Compound & Space group & Method & Remark & Result \\
\hline
Pd/F-terminated diamond(100) Schottky contact & - & ML-r2SCAN with HSE06 band edges & this method failed a lab check & n-type Schottky barrier height 1.85 eV \\
ZrN(100) contact to 1L WSi2N4 & - & ML-r2SCAN+rVV10 with HSE06 band edges & this method failed a lab check & n-type Schottky barrier height -0.05 eV \\
Tl3BiF6 (thallium bismuth fluoride) & C2/m & ML-r2SCAN & - & CBM effective mass 0.70 mₑ \\
ScB2/Ga2AsP(110) Schottky contact & - & ML-r2SCAN with HSE06 band edges & this method failed a lab check & n-type Schottky barrier height 0.94 eV \\